Ga6Cu3Ni2Ru2(010) surface in P2_1/c | ML-r²SCAN | half the trace of the surface stress tensor (tensile positive): 2.47 N/m